Rough figures, taken from calculations and perturbed at random.

The approximate r2SCAN number for the segregation energy (from the interior of AlAs) of AlAs on (001) GaAs with Se substitution for As at the interface (sheet concentration of 1.56×10¹⁴ atoms/cm²) is about 0.08 eV.
Modelling Li_i at the Si<sub>0.75</sub>Ge<sub>0.25</sub>/Si(110) heterointerface (sheet concentration of 0.6×10¹⁴ atoms/cm²) (remark: the alloy is an ordered stand-in) with approximate r2SCAN, one finds that the segregation energy (from the interior of Si) is about -0.07 eV.
The approximate r2SCAN value of the migration barrier (in all three dimensions) for Ag diffusing interstitially in anatase titanium(IV) oxide (+1 charge state) is about 0.9 eV.
Note that the approximate r2SCAN segregation energy at the deepest site for Bi in the W matrix (T = 600 K) is -2.75 eV.
Approximate r2SCAN | migration of the Mg<sub>Ti</sub>–v<sub>Ti</sub> pair in anatase titanium(IV) oxide (-6 charge state) (remark: The guest and the vacancy have formal charges of one sign, so they may repel, and be kept together only by the definition) | top of the highest hop in which the guest moves | about 2.0 eV
Evaluating the lowest energy found relative to the nearest pair (charge +2, 5.68 Å apart) for a Sb–Sb defect pair (Sb<sub>Ge</sub>–Sb<sub>Ge</sub>) in Ge (germanium) with approximate r2SCAN gives 0.12 eV.
If approximate r2SCAN is used for Ge diffusing interstitially in rutile titanium(IV) oxide (+4 charge state) (remark: The test that the top is a first-order saddle didn't settle), the resulting upper bound on the migration barrier (in all three dimensions) is about 0.97 eV.
